Estimates for ideal, clean interfaces

[ML-predicted r2SCAN+rVV10] TbHg (111) [Pm-3m] on a NbBO4 (110) [I41/amd] substrate (remark: this method failed a lab check: work of separation): ideal work of separation (W_sep) = 2.46 J/m2